rhombohedral LiAlCr4Se8 [R-3m] was studied in ML-DFT (r2SCAN), where its average electron effective mass equals 0.52 m_0.